β-In0.25Al0.75GaO3–β-Ga0.75Al1.25O3 heterointerface (substrate: β-Al0.75In0.25GaO3(−201)) / an ML model of a dielectric-dependent hybrid + SOC (remark: this method failed a lab check) / electron barrier from the first layer into the second: 0.47 eV
CaSnO3–Na0.5K0.5TaO3 heterointerface (substrate: SrTiO3(001)) / an ML model of a dielectric-dependent hybrid + SOC (remark: this method failed a lab check) / electron barrier from the first layer into the second: -0.67 eV
Sr0.5Ba0.5ZrO3–BaTiO3 heterointerface (substrate: BaSn0.5Ti0.5O3(001)) / an ML model of a dielectric-dependent hybrid + SOC (remark: this method failed a lab check) / electron barrier from the first layer into the second: -1.63 eV
AgTaO3–CaZrO3 heterointerface (substrate: LaAlO3(001)) / an ML model of a dielectric-dependent hybrid + SOC (remark: this method failed a lab check) / electron barrier from the first layer into the second: 2.03 eV
Ca0.5Ba0.5ZrO3–BaTi0.25Hf0.75O3 heterointerface (substrate: Ba0.5Ca0.5Zr0.75Ti0.25O3(001)) / an ML model of a dielectric-dependent hybrid + SOC (remark: this method failed a lab check) / electron barrier from the first layer into the second: -0.87 eV
Sr0.5Pb0.5Sn0.75Ti0.25O3–Bi0.5La0.5YO3 heterointerface (substrate: BiScO3(001)) / an ML model of a dielectric-dependent hybrid + SOC (remark: this method failed a lab check) / electron barrier from the first layer into the second: 0.39 eV
Pb0.5Ba0.5ZrO3–Pb0.5Ba0.5SnO3 heterointerface (substrate: SrSn0.75Ti0.25O3(001)) / an ML model of a dielectric-dependent hybrid + SOC (remark: this method failed a lab check) / electron barrier from the first layer into the second: -1.63 eV
KTaO3–NaSbO3 heterointerface (substrate: SrTiO3(001)) / an ML model of a dielectric-dependent hybrid + SOC (remark: this method failed a lab check) / electron barrier from the first layer into the second: -1.04 eV
LaScO3–Ba0.5Pb0.5Sn0.25Ti0.75O3 heterointerface (substrate: PbZr0.75Ti0.25O3(001)) / an ML model of a dielectric-dependent hybrid + SOC (remark: this method failed a lab check) / electron barrier from the first layer into the second: -2.80 eV
Pb0.5Ba0.5TiO3–Na0.5K0.5NbO3 heterointerface (substrate: PrScO3(001)) / an ML model of a dielectric-dependent hybrid + SOC (remark: this method failed a lab check) / electron barrier from the first layer into the second: -0.29 eV
Pb0.5Sr0.5HfO3–KNbO3 heterointerface (substrate: BaTiO3(001)) / an ML model of a dielectric-dependent hybrid + SOC (remark: this method failed a lab check) / electron barrier from the first layer into the second: -1.86 eV
β-Ga1.75In0.25O3–β-AlGa0.75In0.25O3 heterointerface (substrate: β-Ga2O3(−201)) / an ML model of a dielectric-dependent hybrid + SOC (remark: this method failed a lab check) / electron barrier from the first layer into the second: 0.66 eV
Ba0.5Sr0.5Sn0.5Ti0.5O3–AgSb0.75Ta0.25O3 heterointerface (substrate: GdScO3(001)) / an ML model of a dielectric-dependent hybrid + SOC (remark: this method failed a lab check) / electron barrier from the first layer into the second: -2.29 eV
CaSnO3–BiSc0.75Al0.25O3 heterointerface (substrate: Ba0.5Sr0.5TiO3(001)) / an ML model of a dielectric-dependent hybrid + SOC (remark: this method failed a lab check) / electron barrier from the first layer into the second: 0.11 eV
SrTi0.5Sn0.5O3–YScO3 heterointerface (substrate: Sr0.5Ca0.5Zr0.5Ge0.5O3(001)) / an ML model of a dielectric-dependent hybrid + SOC (remark: this method failed a lab check) / electron barrier from the first layer into the second: 1.84 eV
Pb0.5Ba0.5SnO3–Na0.5K0.5TaO3 heterointerface (substrate: BaSnO3(001)) / an ML model of a dielectric-dependent hybrid + SOC (remark: this method failed a lab check) / electron barrier from the first layer into the second: 0.65 eV
LaGaO3/LaScO3 on AgNbO3(001) / an ML model of a dielectric-dependent hybrid + SOC (remark: this method failed a lab check) / electron barrier from the first layer into the second: 0.63 eV
SrGe0.75Zr0.25O3–BiYO3 heterointerface (substrate: CaSnO3(001)) / an ML model of a dielectric-dependent hybrid + SOC (remark: this method failed a lab check) / electron barrier from the first layer into the second: 0.38 eV
NaSbO3/Ba0.5Pb0.5TiO3 on NdGaO3(001) / an ML model of a dielectric-dependent hybrid + SOC (remark: this method failed a lab check) / electron barrier from the first layer into the second: 0.80 eV
LaSc0.75Al0.25O3–Ba0.5Pb0.5Zr0.5Sn0.5O3 heterointerface (substrate: SrZr0.5Hf0.5O3(001)) / an ML model of a dielectric-dependent hybrid + SOC (remark: this method failed a lab check) / electron barrier from the first layer into the second: -1.43 eV
AgTaO3–PbSnO3 heterointerface (substrate: KTa0.25Nb0.75O3(001)) / an ML model of a dielectric-dependent hybrid + SOC (remark: this method failed a lab check) / electron barrier from the first layer into the second: -0.13 eV
KTaO3–LaGa0.5Al0.5O3 heterointerface (substrate: K0.5Na0.5TaO3(001)) / an ML model of a dielectric-dependent hybrid + SOC (remark: this method failed a lab check) / electron barrier from the first layer into the second: 1.96 eV
SrTi0.5Hf0.5O3–SrZrO3 heterointerface (substrate: LaGa0.25Sc0.75O3(001)) / an ML model of a dielectric-dependent hybrid + SOC (remark: this method failed a lab check) / electron barrier from the first layer into the second: 0.87 eV
KSbO3/LaAl0.5In0.5O3 on SrZr0.75Ge0.25O3(001) / an ML model of a dielectric-dependent hybrid + SOC (remark: this method failed a lab check) / electron barrier from the first layer into the second: 3.95 eV